Surrogate-model predictions

Ag on Si's site next to Sc on Si's site in 4H-SiC (space group P63mc) was studied in ML-HSE06 hybrid DFT (remark: shallow levels aren't counted), where its transition level above valence band (+1/0) equals 0.06 eV.
Within ML-estimated HSE06 hybrid DFT, the Cu-Ga pair (Cu(Mg)–Ga(Mg)) in periclase (MgO) is found to have a binding energy (positive if they attract) (Fermi level at the valence band's top) of -0.3 eV.
Within ML-predicted HSE06 hybrid DFT, Hf on Si's site next to interstitial vanadium (V, which isn't a vacancy) in beta-Si3N4 (space group P63/m) is found to have a binding energy (positive if they attract) (Fermi level at mid-gap) of 0.54 eV.
Within estimated HSE06 hybrid DFT, the Be-Li pair (Be(Ge)–Li(i)) in rutile GeO2 (space group #136) is found to have a binding energy (positive if they attract) (Be_Ge(-1) + Li_i(+1) → Be_Ge–Li_i(0)) of 1.14 eV.
Within estimated HSE06 hybrid DFT, the Te-Ti pair (Te(O)–Ti(Hf)) in monoclinic HfO2 is found to have a binding energy (positive if they attract) (Te_O(0) + Ti_Hf(-2) → Te_O–Ti_Hf(-2)) of 1 eV.
Within ML-HSE06 hybrid DFT, the Nb-C pair (Nb(B)–C(i)) in h-BN (space group #194) is found to have a binding energy (positive if they attract) (between neutral defects) of 2.88 eV.
The C-Na pair (C(i)–Na(i)) in α-quartz O2Si (space group #154) was studied in ML-predicted HSE06 hybrid DFT (remark: shallow levels aren't counted), where its transition level above valence band (+2/+1) equals 2.29 eV.
Within surrogate HSE06 hybrid DFT, the Na-Nb pair (Na(Zr)–Nb(Zr)) in m-O2Zr is found to have a binding energy (positive if they attract) (Fermi level at the host's own trapped hole's level) of 0.01 eV.
Within ML-predicted HSE06 hybrid DFT, the vacancy-Cd pair (V(Te)–Cd(i)) in zincblende CdTe (space group #216) is found to have a binding energy (positive if they attract) (v_Te(+2) + Cd_i(+2) → v_Te–Cd_i(+4)) of -1.04 eV.
Within ML-r2SCAN meta-GGA, interstitial Ge diffusion in Cu2O (space group #224) (cuprite, 2+ charge state) is found to have a migration barrier of 0.56 eV.
A vacancy of Ga next to interstitial Li in wurtzite GaN (space group P63mc) was studied in surrogate HSE06 hybrid DFT, where its binding energy (positive if they attract) (v_Ga(-1) + Li_i(+1) → v_Ga–Li_i(0)) equals 1.84 eV.
A vacancy of Ga next to interstitial Mn in β-Ga2O3 (space group C2/m) was studied in ML-predicted HSE06 hybrid DFT (remark: shallow levels aren't counted), where its transition level above valence band (-1/-2) equals 3.98 eV.
The Be-vacancy pair (Be(Ga)–V(In)) in GaInO4Zn (space group #10) (atomically ordered alloy) was studied in estimated HSE06 hybrid DFT, where its binding energy (positive if they attract) (between neutral defects) equals 0.7 eV.
The Cu-O pair (Cu(i)–O(i)) in diamond cubic Si was studied in surrogate HSE06 hybrid DFT, where its binding energy (positive if they attract) (Cu_i(0) + O_i(0) → Cu_i–O_i(0)) equals 0.24 eV.
Within estimated HSE06 hybrid DFT, the C-Ga pair (C(O)–Ga(La)) in A-type La2O3 (remark: shallow levels aren't counted) is found to have a transition level above valence band (+2/-1) of 3.28 eV.
Within estimated HSE06 hybrid DFT, the C-H pair (C(i)–H(i)) in cubic In2O3 is found to have a binding energy (positive if they attract) (C_i(0) + H_i(+1) → C_i–H_i(+1)) of 0.94 eV.
Within surrogate HSE06 hybrid DFT, interstitial Cu diffusion in O3Sc2 (space group #206) (bixbyite, 1+ charge state) is found to have a migration barrier of 0.78 eV.
Within ML-predicted HSE06 hybrid DFT, the F-Si pair (F(As)–Si(As)) in zincblende AsGa (space group #216) (remark: shallow levels aren't counted) is found to have a transition level below conduction band (+1/-1) of 0.39 eV.
Within ML-predicted HSE06 hybrid DFT, the Sb-Zn pair (Sb(Al)–Zn(Al)) in 2H-AlN is found to have a binding energy (positive if they attract) (between neutral defects) of 3.33 eV.
The Cu-K pair (Cu(W)–K(W)) in 2H-Se2W (space group #194) was studied in ML-estimated HSE06 hybrid DFT, where its binding energy (positive if they attract) (Cu_W(-1) + K_W(-1) → Cu_W–K_W(-2)) equals 1.38 eV.
Vacancy-mediated Ta diffusion on the Be sublattice in BeO (space group #186) (wurtzite, 1+ charge state) was studied in surrogate r2SCAN meta-GGA, where its migration barrier equals 2.68 eV.
Se on P's site next to interstitial Cr in zinc-blende InP (space group F-43m) was studied in ML-estimated HSE06 hybrid DFT, where its binding energy (positive if they attract) (between neutral defects) equals 0.11 eV.
C on S's site next to Mo on W's site in 2H-WS2 (space group P63/mmc) was studied in surrogate HSE06 hybrid DFT (remark: shallow levels aren't counted), where its transition level above valence band (0/-1) equals 0.54 eV.
Within ML-estimated HSE06 hybrid DFT, Sn on Ti's site next to a vacancy of Ti in rutile TiO2 (space group P42/mnm) is found to have a binding energy (positive if they attract) (between neutral defects) of 0.03 eV.